Estimates, from a fitted model

For each compound: ML-estimated formation enthalpy [eV/atom]; ML-estimated highest optical phonon frequency [cm⁻¹]
NaAgSbF7 -2.29 641
GdAl -0.48 256
Tb2Hf -0.06 125
Cl6PRb -1.14 484
LuPb2O5 -1.90 637
In2O14SSb6 -1.54 900
Tb2Ru2O7 -2.50 694
InZn -0.04 127
NiH6SO7 -1.24 3615
TiHgP2O8 -2.38 1205
PV3 -0.70 448
La5N3 -1.25 355
CaSe4Tl2 -0.75 240
Cs2KNdCl6 -2.48 268
Ni2Sn -0.23 255
F3Gd2N (space group Pbcn, no. 60) -3.54 556
TiSiO4 -3.20 1041
Co0.1Nb0.9N0.0018 -0.05 266
F13LiY4 -4.29 537
As2Au -0.02 221
Au0.15Cu0.15Te0.686Se0.014 -0.08 173
LaSi6 -0.20 477
AsF3O -1.97 1041
AuCl4Cs (space group C2/c, no. 15) -1.09 375